Machine-learning estimates for materials that may not exist (not calculations):

Formula  Space group  Case  Functional  Energy of formation [eV]
Pt5CuSi  P4/mmm  neutral Si vacancy, Si-rich  ML-DFT (r2SCAN)  3.83
LiIn3Se5  P1  neutral Li vacancy, Li-rich  ML-r2SCAN+rVV10  3.18
Zr2PbN  P63/mmc  neutral N vacancy, N-rich  ML-DFT (r2SCAN)  3.92
ScAlRu2  Fm-3m  neutral Al vacancy, Al-rich  ML-DFT (r2SCAN)  3.96
PdPtZn2  Cmcm  neutral Pd vacancy, Pd-rich  ML-DFT (r2SCAN)  1.42
CsNiPaS3  P21/m  neutral S vacancy, S-rich  ML-r2SCAN+rVV10  4.05
MnFe2B3  Pmmm  neutral Mn vacancy, Mn-rich  ML-DFT (r2SCAN)  1.93
Y4AsSe3  Pm-3m  neutral As vacancy, As-rich  ML-DFT (r2SCAN)  4.09
Fe20Al3B6  Fm-3m  neutral Fe vacancy, Fe-rich  ML-DFT (r2SCAN)  1.16
Na5SbO5  C2/m  neutral O vacancy, O-rich  ML-DFT (r2SCAN)  3.71
CuInSe2 (copper indium diselenide)  I-42d  neutral Se vacancy, Se-rich  ML-DFT (r2SCAN)  2.39
Lu2WO6  Pca21  neutral Lu vacancy, Lu-rich  ML-DFT (r2SCAN)  13.57
Al3FeN4  Cm  neutral Fe vacancy, Fe-rich  ML-DFT (r2SCAN)  5.28
SrGaBi2  C2/c  neutral Ga vacancy, Ga-rich  ML-r2SCAN+rVV10  0.43
AgNiTiS3  P21/m  neutral S vacancy, S-rich  ML-r2SCAN+rVV10  1.74
La4GeN2  Cmcm  neutral N vacancy, N-rich  ML-DFT (r2SCAN)  3.42
AuSn4As2  P-1  neutral Au vacancy, Au-rich  ML-DFT (r2SCAN)  0.95
V2ReN  P63/mmc  neutral N vacancy, N-rich  ML-DFT (r2SCAN)  2.94
Ta2CoSe7  C2/m  neutral Co vacancy, Co-rich  ML-r2SCAN+rVV10  2.01
La3Rh2Ag2Si4  Immm  neutral Si vacancy, Si-rich  ML-DFT (r2SCAN)  2.30
SrHfZr2In4  R3m  neutral In vacancy, In-rich  ML-DFT (r2SCAN)  1.87
TiPt5Ge  P4/mmm  neutral Pt vacancy, Pt-rich  ML-DFT-PBEsol  1.44
La2VO3  P-3m1  neutral O vacancy, O-rich  ML-r2SCAN+U  6.35
Sr2ZrO4  P42/ncm  neutral O vacancy, O-rich  ML-DFT (r2SCAN)  6.61
Ag2CuSbTe4  I-42m  neutral Te vacancy, Te-rich  ML-DFT (r2SCAN)  0.88
ordered AgGaTe0.5S1.5  C2  neutral Ag vacancy, Ag-rich  ML-r2SCAN+rVV10  0.78
BiB4SbSe4S4  P-1  neutral B vacancy, B-rich  ML-DFT (r2SCAN)  2.73
V3Se4  P63/m  neutral Se vacancy, Se-rich  ML-DFT (r2SCAN)  3.20
Fe7Ge2  Fd-3m  neutral Ge vacancy, Ge-rich  ML-DFT (r2SCAN)  1.61
PrZr15O12N13  R3  neutral N vacancy, N-rich  ML-DFT (r2SCAN)  2.71
Sc2AuS  Cmcm  neutral Au vacancy, Au-rich  ML-DFT (r2SCAN)  2.04
LaVCu4Te3S3  P21/m  neutral Cu vacancy, Cu-rich  ML-r2SCAN+rVV10  0.38